Q: What does ML-r²SCAN give for Mg6PtIn3 [Pnnm]?
A: The enthalpy of formation is -0.30 eV atom⁻¹.

Task: estimate the ML-r²SCAN result for V2ZnC MAX phase.
Answer: enthalpy of formation -0.42 eV atom⁻¹

Q: What does ML-r²SCAN+rVV10 give for Na2LiDyCl6 [C2/m]?
A: The enthalpy of formation is -2.36 eV atom⁻¹.

Task: estimate the ML-r²SCAN result for Al7Fe29SiGe7 [Fm-3m].
Answer: enthalpy of formation -0.06 eV atom⁻¹

Task: estimate the ML-r²SCAN result for V2Mn6Cu [I4/mmm].
Answer: enthalpy of formation -0.06 eV atom⁻¹

Q: What does ML-r²SCAN+rVV10 give for Li5Ta24Se49 [P3m1]?
A: The enthalpy of formation is -0.96 eV atom⁻¹.

Task: estimate the ML-HSE result for BaTl2GeSe4 [I-4].
Answer: enthalpy of formation -0.86 eV atom⁻¹

Task: estimate the ML-r²SCAN result for Ag7V8O24 [Pm].
Answer: enthalpy of formation -1.85 eV atom⁻¹

Q: What does ML-r²SCAN give for Sc4C2P [Cmcm]?
A: The enthalpy of formation is -0.97 eV atom⁻¹.

Task: estimate the ML-r²SCAN result for LiMn6AlFe4 [Pmmm].
Answer: enthalpy of formation 0.05 eV atom⁻¹

Task: estimate the ML-r²SCAN result for Y2Te2O7 [P2/c].
Answer: enthalpy of formation -2.40 eV atom⁻¹

Task: estimate the ML-r²SCAN result for Be3CoSe4 [P-43m].
Answer: enthalpy of formation -0.76 eV atom⁻¹